Learned estimates of DFT results (not calculations):

Crystal	Space group	Theory	αe [Å³ per formula unit]
As2O6U	No. 12	ML-r2SCAN and r2SCAN+rVV10	15.8
BaCaP2Zn	No. 36	ML-r2SCAN and r2SCAN+rVV10	21.5
Mg4NiO6	No. 167	ML-hybrid DFT (HSE06)	12.8
F16Mg4NbV3	No. 71	ML-hybrid DFT (HSE06)	21.7
BiGaHf2Ni2	No. 122	ML-DFT (r2SCAN)	22.7
BaInRuSe6	P-6	ML-r2SCAN+U and HSE06	41.3
K2O3Sn2	No. 59	ML-r2SCAN+rVV10 and HSE06	18.1
K3TaTeSe3	R3m	ML-r2SCAN and r2SCAN+rVV10	33.5